amorphous Co$_{0.79}$B$_{0.21}$ alloy was studied in ML-r²SCAN (remark: a learned potential made the glass), where its ΔE$_{f}$ equals 0.04 eV per atom.